Output of a DFT surrogate:

| Formula | Symmetry | Theory | Reflectance (550 nm) [%] |
|---|---|---|---|
| orthorhombic Ir₂CuSn₂ | Pmma, #51 | ML-r2SCAN | 45.6 |
| monoclinic Y₂Pt₂Ga | C2/c, #15 | ML-r2SCAN | 52.3 |
| orthorhombic Au₂LiAl | C222, #21 | ML-r2SCAN | 66.6 |
| tetragonal Hf₂ZrAl | P4/mmm, #123 | ML-r2SCAN | 59.3 |